Estimates from a network trained on simulations for materials that may not exist (not simulated directly).

compound & functional & remark & predicted E_gap (incl. tail states) [eV] \\
\hline
amorphous Si0.64Al0.21Ta0.15O1.97 & ML-HSE06 hybrid DFT & a learned potential made the glass & 5.06 \\
amorphous SiLaOxNy (Si:La = 59:41, O:N = 77:23) & ML-r2SCAN meta-GGA & a learned potential made the glass & 3.45 \\